YbFeC2 (Amm2, #38) by ML-PBEsol -> net magnetization 0.001 μB/atom